Estimates, from a fitted model

Table. ML-estimated static dielectric constant.
TbGaO3 is 16.4
SbTiAlO6 is 20.0
CoMg9TeN9 is 11.8
NbLuBa2O6 is 38.0
SnTaGdS6 is 21.7
PtZrS4 is 15.1
C2/c TiCuSiO5 is 13.8
BeCrO4 is 5.6